1. N-terminated Ta2N(0001) (ε-Fe2N structure)/Ir(111) interface: ML-r²SCAN+rVV10 (remark: this method failed a lab check) ideal work of separation 2.52 J/m2
2. Hf-terminated SrHfO3(101) (orthorhombic perovskite structure)/Tl(0001) interface: ML-r²SCAN+rVV10 (remark: this method failed a lab check) ideal work of separation 0.66 J/m2
3. Ir(111) on Sr-ended SrHfO3(101) (orthorhombic perovskite structure): ML-r²SCAN+rVV10 (remark: this method failed a lab check) ideal work of separation 1.03 J/m2
4. Sr-terminated SrHfO3(010) (orthorhombic perovskite structure)/CuPd(110) interface: ML-r²SCAN+rVV10 (remark: this method failed a lab check) ideal work of separation 1.11 J/m2
5. TaN-terminated TaN(0001) (ε-TaN structure)/Pt(111) interface: ML-r²SCAN+rVV10 (remark: this method failed a lab check) ideal work of separation 2.56 J/m2
6. ZrSi2(111) (C49 structure)/Na(110) interface: ML-r²SCAN+rVV10 (remark: this method failed a lab check) ideal work of separation 1.10 J/m2
7. Si-terminated V3Si(111) (A15 structure)/Tl(0001) interface: ML-r²SCAN+rVV10 (remark: this method failed a lab check) ideal work of separation 1.71 J/m2
8. MgO(110) (rock salt structure)/Rh(111) interface: ML-r²SCAN+rVV10 (remark: this method failed a lab check) ideal work of separation 2.13 J/m2
9. TiO2(001) (anatase structure)/Pd(001) interface: ML-r²SCAN+rVV10 (remark: this method failed a lab check) ideal work of separation 1.41 J/m2
10. NbSi2(0001) (C40 structure)/Ru(0001) interface: ML-r²SCAN+rVV10 (remark: this method failed a lab check) ideal work of separation 5.28 J/m2
11. WSi2(101) (molybdenum disilicide structure)/Bi(0001) interface: ML-r²SCAN+rVV10 (remark: this method failed a lab check) ideal work of separation 0.96 J/m2
12. WSi2(001) (molybdenum disilicide structure)/Tl(0001) interface: ML-r²SCAN+rVV10 (remark: this method failed a lab check) ideal work of separation 1.42 J/m2
13. MoSi-terminated Mo3Si(001) (A15 structure)/Rh(111) interface: ML-r²SCAN+rVV10 (remark: this method failed a lab check) ideal work of separation 4.83 J/m2
14. Sr(111) on Ta2O5(111) (B-type pentoxide structure): ML-r²SCAN+rVV10 (remark: this method failed a lab check) ideal work of separation 1.70 J/m2
15. N-terminated Ti3AlN(001) (antiperovskite structure)/Pd(001) interface: ML-r²SCAN+rVV10 (remark: this method failed a lab check) ideal work of separation 4.28 J/m2
16. La2SiO5(−101) (X1 oxyorthosilicate structure)/Sr(001) interface: ML-r²SCAN+rVV10 (remark: this method failed a lab check) ideal work of separation 0.78 J/m2
17. O-terminated PtCoO2(01−11) (delafossite structure)/TiAl(101) interface: ML-r²SCAN+rVV10 (remark: this method failed a lab check) ideal work of separation 4.05 J/m2
18. Sr-terminated SrSnO3(010) (orthorhombic perovskite structure)/Sb(0001) interface: ML-r²SCAN+rVV10 (remark: this method failed a lab check) ideal work of separation 0.36 J/m2
19. Ru(0001) on MgB-ended MgB2(10−14) (aluminium diboride structure): ML-r²SCAN+rVV10 (remark: this method failed a lab check) ideal work of separation 3.55 J/m2
20. Pd(001) on ThO2(111) (fluorite structure): ML-r²SCAN+rVV10 (remark: this method failed a lab check) ideal work of separation 1.37 J/m2
21. Sr-terminated SrSnO3(010) (orthorhombic perovskite structure)/Os(0001) interface: ML-r²SCAN+rVV10 (remark: this method failed a lab check) ideal work of separation 0.91 J/m2
22. Os(0001) on TaN(11−20) (ε-TaN structure): ML-r²SCAN+rVV10 (remark: this method failed a lab check) ideal work of separation 3.11 J/m2
23. O-terminated PdCoO2(0001) (delafossite structure)/In(101) interface: ML-r²SCAN+rVV10 (remark: this method failed a lab check) ideal work of separation 2.55 J/m2
24. Y2SiO5(−111) (X2 oxyorthosilicate structure)/Cu(111) interface: ML-r²SCAN+rVV10 (remark: this method failed a lab check) ideal work of separation 0.99 J/m2
25. Be(0001) on Si-ended RuSi(111) (caesium chloride structure): ML-r²SCAN+rVV10 (remark: this method failed a lab check) ideal work of separation 2.67 J/m2
26. ZnF2(110) (rutile structure)/CoAl(110) interface: ML-r²SCAN+rVV10 (remark: this method failed a lab check) ideal work of separation 0.80 J/m2
27. Mo-terminated MoC(0001) (tungsten carbide structure)/Rh(001) interface: ML-r²SCAN+rVV10 (remark: this method failed a lab check) ideal work of separation 5.89 J/m2
28. O-terminated PtCoO2(0001) (delafossite structure)/TiN(001) interface: ML-r²SCAN+rVV10 (remark: this method failed a lab check) ideal work of separation 2.96 J/m2
29. YVO4(100) (zircon structure)/Pt3Sn(111) interface: ML-r²SCAN+rVV10 (remark: this method failed a lab check) ideal work of separation 0.69 J/m2
30. N-terminated Ti3AlN(001) (antiperovskite structure)/Ni(111) interface: ML-r²SCAN+rVV10 (remark: this method failed a lab check) ideal work of separation 3.76 J/m2
31. ZrO2(111) (baddeleyite structure)/Bi(0001) interface: ML-r²SCAN+rVV10 (remark: this method failed a lab check) ideal work of separation 0.35 J/m2
32. V2C(111) (ζ-Fe2N structure)/Pb(111) interface: ML-r²SCAN+rVV10 (remark: this method failed a lab check) ideal work of separation 2.02 J/m2